# Predictions of a model fitted to DFT for real and hypothetical materials (not simulated directly)

ML-r2SCAN+rVV10 run on Pu2Se5 [Cc] finished: vibrational free energy at 50 K = 20.2 meV per atom
ML-DFT (r2SCAN) run on tetragonal Ru2MnAl [P4/mmm] finished: vibrational free energy at 50 K = 42.2 meV per atom
ML-DFT (r2SCAN) run on cubic Ca4PdGe [F-43m] finished: vibrational free energy at 50 K = 22.3 meV per atom
ML-DFT (r2SCAN) run on orthorhombic BaPb2 [Pnma] finished: vibrational free energy at 50 K = 9.0 meV per atom